Properties predicted by machine learning for possibly hypothetical materials (not first-principles results):

With ML-HSE06, we obtain for GaNbO4 [P2/c] an ion-clamped dielectric constant of 4.65.
Calculations on W2Si3As3S4 [P-3m1] with ML-r2SCAN yield an ion-clamped dielectric constant of 9.8.